ZnMnCl4 (space group P21/c), (011) surface by ML-r2SCAN+U+rVV10 => IP 7.31 eV
Al4 As4 Cd1 Se1 (space group R3m), (11-20) surface by ML-DFT-r2SCAN => IP 5.66 eV
ordered BaSe0.25S0.75 (space group C2/m), (20-3) surface by ML-DFT-r2SCAN => IP 4.46 eV
O5 P2 (space group Pna21), (110) surface by ML-DFT-r2SCAN => IP 9.49 eV
P2 Sn1 Tl2 (space group Ibam), (010) surface by ML-DFT-r2SCAN => IP 4.11 eV
Au2 Hg1 Se2 (space group C2/m), (11-1) surface by ML-r2SCAN+rVV10 => IP 5.75 eV
H6 Mn1 Rb2 (space group Fm-3m), (111) surface by ML-r2SCAN+rVV10 => IP 4.59 eV
B1 Bi1 Ga1 O6 Y1 (space group P21), (001) surface by ML-DFT-r2SCAN => IP 5.63 eV
Ga4 Ge1 Sb2 Se1 (space group I-42m), (110) surface by ML-r2SCAN+rVV10 => IP 4.89 eV
Ir1 La3 O18 Si6 (space group P3), (0001) surface by ML-DFT-r2SCAN => IP 4.31 eV
In5 O12 Tm3 (space group Pmc21), (120) surface by ML-DFT-r2SCAN (remark: 4f levels left out) => IP 5.85 eV
Ag1 Al1 Mg1 Se3 (space group Cm), (010) surface by ML-r2SCAN+rVV10 => IP 5.88 eV
O6 Ti1 V1 Zr1 (space group Ama2), (100) surface by ML-DFT-r2SCAN => IP 5.59 eV
Ra2SiSnO6 (space group Fm-3m), (311) surface by ML-DFT-r2SCAN => IP 4.47 eV
ordered NaIn0.5Al0.5Se2 (space group I-42m), (001) surface by ML-DFT-r2SCAN => IP 4.32 eV
Ca1 O6 Si2 Zn1 (space group C2/c), (110) surface by ML-r2SCAN+U => IP 7.57 eV
Al3 N5 Zn1 Zr1 (space group P21), (10-2) surface by ML-DFT-r2SCAN => IP 4.96 eV
Y3Fe4InO12 (space group I-42d), (100) surface by ML-r2SCAN+U => IP 5.53 eV
Pb15 S48 W1 (space group P43212), (101) surface by ML-r2SCAN+rVV10 => IP 4.98 eV
Ca1 O8 W1 Zr2 (space group I-42m), (102) surface by ML-DFT-r2SCAN => IP 6.92 eV
ordered Ga0.5Al0.5P (space group P-4m2), (112) surface by ML-DFT-r2SCAN => IP 5.78 eV
Bi2 Mn1 O12 Si3 Th1 (space group P213), (100) surface by ML-DFT-r2SCAN => IP 5.16 eV
O1 Pb1 (space group Ibam), (121) surface by ML-DFT-r2SCAN => IP 4.77 eV
Ca2 O4 Sn1 (space group Imma), (105) surface by ML-DFT-r2SCAN => IP 4.79 eV
Cr1 Mn3 O6 (space group P1), (10-1) surface by ML-r2SCAN+U => IP 5.14 eV
Co1 Na1 O2 (space group Pna21), (011) surface by ML-DFT-r2SCAN => IP 4.04 eV
Ba3La4O9 (space group R-3c), (10-11) surface by ML-DFT-r2SCAN => IP 4.13 eV
Sc2SnO5 (space group Cmcm), (021) surface by ML-DFT-r2SCAN => IP 6.57 eV
YAgZnTe3 (space group R3m), (11-20) surface by ML-r2SCAN+rVV10 => IP 5.28 eV
Ni1 Pb4 S4 (space group P-43m), (221) surface by ML-DFT-r2SCAN => IP 4.17 eV
BaNa5AmO7 (space group C2/m), (310) surface by ML-r2SCAN+rVV10 => IP 3.69 eV
Sr(HSeO4)2 (space group P21/c), (010) surface by ML-r2SCAN+U+rVV10 => IP 8.32 eV